Machine-learning estimates, not calculations

[surrogate r2SCAN+rVV10] Pd₃Sn(111) deposited on ScCl₃(0001) (remark: this method failed a lab check: work of separation): ideal work of separation = 0.31 J/m2
[surrogate r2SCAN+rVV10] P4/nmm Ta2Se(001) on Pm-3m Ca3SnO(110) (remark: this method failed a lab check: work of separation): ideal work of separation = 0.75 J/m2
[surrogate r2SCAN+rVV10] Cu₂SnTe₃(101) deposited on Cu(111): ideal work of separation = 1.52 J/m2
[surrogate r2SCAN+rVV10] TiO₂(101) (rutile structure) covered by Ni(001) (remark: this method failed a lab check: a work of adhesion's change between two substrates): ideal work of separation = 1.72 J/m2
[surrogate r2SCAN+rVV10] R-3m Ti8C5(01-12) on P4/mmm FeNi(001): ideal work of separation = 3.63 J/m2
[surrogate r2SCAN+rVV10] Na(110) on SiC(11−20) (4H structure) (remark: this method failed its lab check): ideal work of separation = 1.23 J/m2
[surrogate r2SCAN+rVV10] Au(110) deposited on LaGa₂(10-12): ideal work of separation = 2.94 J/m2
[surrogate r2SCAN+rVV10] Sc₃InN(111) deposited on LaGaO₃(110) (remark: this method failed a lab check: work of separation): ideal work of separation = 2.48 J/m2
[surrogate r2SCAN+rVV10] Fm-3m NbC(100) on Pnma CaSnO3(001) (remark: this method failed a lab check: work of separation): ideal work of separation = 1.83 J/m2
[surrogate r2SCAN+rVV10] Na(100) deposited on Cu₃Al(001): ideal work of separation = 1.34 J/m2
[surrogate r2SCAN+rVV10] Pm-3m LuMg(100) on Im-3m Fe(100): ideal work of separation = 3.29 J/m2
[surrogate r2SCAN+rVV10] Al(110) deposited on CaAgP(10-10) (remark: this method failed a lab check: work of separation): ideal work of separation = 1.68 J/m2